Neural-network predictions for real and hypothetical materials (not first-principles results)

Within ML-r2SCAN+rVV10, La6In4Te2P2S (C2/m) is found to have a K_0 of 57 GPa.
Within ML-r2SCAN, HfBeAl4B2C6 (P-1) is found to have a hole effective mass of 0.8 m_0.
Within ML-r2SCAN+rVV10, Sc2Ge2Bi (Cmmm) is found to have a formation energy per atom of -0.6 eV per atom.
Within ML-r2SCAN, the (001) surface of BiTiO3 (P1) is found to have an E_surf of 0.6 J/m^2.
a Ta (110)/MoO3 (100) (molybdite structure) stack was studied in ML-r2SCAN+rVV10 with HSE06 band edges, where its Φ_Bn equals 0.3 eV.
amorphous (SiO2)0.964(La2O3)0.036 was studied in ML-r2SCAN (remark: a learned potential made the glass), where its estimated E_gap (incl. tail states) equals 4.9 eV.
Rb18I10Br5Cl3 (P1) was studied in ML-r2SCAN+rVV10, where its electron effective mass m* equals 0.4 m_0.
Within ML-r2SCAN, the a-SiO2/a-HfO2 interface with Rb–P oxide interlayer (cation ratio 75:25) (remark: a learned potential made the glass; this method failed a lab check; the HfO2 is largely crystalline) is found to have a ΔVt of -1.68 V.
Within ML-r2SCAN, an isolated Ru impurity in Hf (P6_3/mmc) is found to have a solution energy E_sol (elemental solute reference) of 0.5 eV.
Substitutional Mg on the Ge site in GeSi9 (I-4) was studied in ML-r2SCAN with HSE06 band edges (remark: further charges may be stable), where its (0/-1) thermodynamic transition level above the valence band edge equals 0.2 eV.
Within ML-r2SCAN+rVV10, amorphous (TiO2)0.802(BaO)0.156(Al2O3)0.042 (remark: a learned potential made the glass) is found to have a Young's modulus of 102 GPa.
Within ML-r2SCAN, amorphous SiO2/HfO2 with an oxide layer of 75% P and 25% Tc (remark: a learned potential made the glass; this method failed a lab check; the HfO2 is largely crystalline) is found to have a ΔVt of -0.46 V.
Within ML-r2SCAN+rVV10, P-4m2 AlGaAs2(100) [zincblende (110)] on I-42d CdGeAs2(101) (remark: this method failed a lab check) is found to have a work per unit area to separate the interface into two free surfaces of 0.7 J/m^2.
Within ML-r2SCAN, a neutral Mg-site vacancy in Sr2MgAg4Sn3 (P-4m2) (Mg-rich) is found to have a formation energy E_f of 1.3 eV.
Within an ML model of a dielectric-dependent hybrid with spin–orbit coupling, the β-AlGaO3/β-Al0.25In0.25Ga1.5O3 heterojunction grown on β-Al0.25Ga1.75O3(010) (remark: this method failed a lab check) is found to have a barrier height for electrons going from β-AlGaO3 to β-Al0.25In0.25Ga1.5O3 of -1.1 eV.
Within ML-r2SCAN+rVV10, a Ti (0001)/Nb-terminated NbB2 (0001) (aluminium diboride structure) stack (remark: this method failed a lab check) is found to have a reversible work per unit area to separate the interface into two free surfaces of 5.2 J/m^2.